Machine-learning estimates, not calculations

{"compound": "TiRu(111) (Pm-3m)/LuS(100) (Fm-3m)", "method": "ML-r2SCAN+rVV10", "work of separation [J/m^2]": 2.9}
{"compound": "Pm-3m ZrIr3(111) on F-43m InSb(111)A", "method": "ML-r2SCAN+rVV10", "remark": "this method failed a lab check: work of separation", "work of separation [J/m^2]": 2.3}
{"compound": "ScSi(010) (Cmcm)/ThNi2(10-11) (P6/mmm)", "method": "ML-r2SCAN+rVV10", "work of separation [J/m^2]": 2.4}
{"compound": "Ir(001)/ζ-Fe2N-structured V2C(110)", "method": "ML-r2SCAN+rVV10", "remark": "this method has passed no lab check, and failed one on pairs that react", "work of separation [J/m^2]": 5.8}
{"compound": "C(0001) (P63/mmc)/Zr2Se(010) (Pnnm)", "method": "ML-r2SCAN+rVV10", "work of separation [J/m^2]": 0.9}
{"compound": "Ia-3d Y3Al5O12(110) on Fm-3m PbF2(110)", "method": "ML-r2SCAN+rVV10", "work of separation [J/m^2]": 1.3}
{"compound": "TaSb2(20-1) (C2/m)/W2B(101) (I4/mcm)", "method": "ML-r2SCAN+rVV10", "work of separation [J/m^2]": 2.8}
{"compound": "Ta3Al2C(100) (P4132)/NiMnSb(110) (F-43m)", "method": "ML-r2SCAN+rVV10", "work of separation [J/m^2]": 3}
{"compound": "AuSn(10-10) (P63/mmc)/C(0001) (P63/mmc)", "method": "ML-r2SCAN+rVV10", "work of separation [J/m^2]": 0.3}
{"compound": "CuAl2(110) (I4/mcm)/SiO2(10-10) (P3221)", "method": "ML-r2SCAN+rVV10", "remark": "this method failed a lab check: work of separation", "work of separation [J/m^2]": 2.5}
{"compound": "Cu(001)/Pb-ended tetragonal perovskite-structured PbTiO3(100)", "method": "ML-r2SCAN+rVV10", "remark": "this method failed a lab check: a work of adhesion's change between two substrates", "work of separation [J/m^2]": 0.9}
{"compound": "Pt2Si(100) (I4/mmm)/Ti2AlN(0001) (P63/mmc)", "method": "ML-r2SCAN+rVV10", "work of separation [J/m^2]": 4.8}
{"compound": "Pm-3m CsPbCl3(100) on R-3m CuAlO2(01-12)", "method": "ML-r2SCAN+rVV10", "work of separation [J/m^2]": 0.6}
{"compound": "Ir(111)/lithiophosphate-structured Li3PO4(010)", "method": "ML-r2SCAN+rVV10", "remark": "this method failed a lab check: a work of adhesion's change between two substrates", "work of separation [J/m^2]": 0.8}
{"compound": "NbB(010) (Cmcm)/PbCl2(100) (Pnma)", "method": "ML-r2SCAN+rVV10", "remark": "this method failed a lab check: work of separation", "work of separation [J/m^2]": 1.5}
{"compound": "YbIn(100) (Pm-3m)/ScNi2(100) (Fd-3m)", "method": "ML-r2SCAN+rVV10", "work of separation [J/m^2]": 2.8}